## La3MgBiO8 (Ibca), at 300 K
ML-r2SCAN meta-GGA results
isotopically pure lattice thermal conductivity: 3.3 W/(m K)

## amorphous Si0.75Y0.25O0.94N0.62
ML-r2SCAN meta-GGA results
remark: a learned potential made the glass
predicted gap with tail states: 3.53 eV

## Bi3LaS6 (R3m)
ML-HSE06+D3 results
predicted band gap: 1.52 eV

## interface between Ru (0001) and MgB-ended MgB2 (10−14)
ML-r2SCAN+rVV10 results
remark: this method failed a lab check
work of separation: 3.55 J/m²

## Ni2Pt (C2/m)
ML-r2SCAN meta-GGA results
bulk modulus: 221 GPa

## Sc5SnSi2 (I4/mcm)
ML-r2SCAN meta-GGA results
plasma frequency: 1.89 eV

## amorphous SiO2-Ta2O5-Sc2O3-Y2O3 (molar ratio 66.7:13.3:11.3:8.7)
ML-HSE06 hybrid DFT results
remark: a learned potential made the glass
predicted gap with tail states: 5.31 eV

## amorphous Fe61Zr30Mg9 oxide
ML-r2SCAN with HSE06's shift results
remark: a learned potential made the glass; this method failed a lab check
predicted Tauc gap: 4.13 eV

## (10-2) Cs3BS3 surface (P2_1/c)
ML-r2SCAN+rVV10 results
ionization potential: 3.36 eV

## I4/mmm PbF4(001) on I4/mmm Ba4Sb2O(001)
ML-r2SCAN+rVV10 results
remark: this method failed a lab check
work of separation: 2.63 J/m²

## RbSrVF6 (Imma)
ML-PBEsol+U results
static dielectric constant: 8.2

## (101) CuPdTe3 surface (P4/nmm)
ML-r2SCAN+rVV10 results
work function: 4.92 eV

## BaLaNd3Au4 (Pmmn)
ML-r2SCAN meta-GGA results
bulk modulus: 50.9 GPa

## K2TcBr5Cl (I4mm)
ML-HSE06 hybrid DFT results
predicted band gap: 2.60 eV

## Sr2HfS4 (I4/mmm), (114) surface
ML-r2SCAN meta-GGA results
ionization potential: 5.27 eV

## ScGeBO5 (Cmme), scandium interstitial, in the growth that favours it most
ML-r2SCAN with HSE06 band edges results
remark: further charges may be stable
formation energy with Fermi level in mid gap: 4.03 eV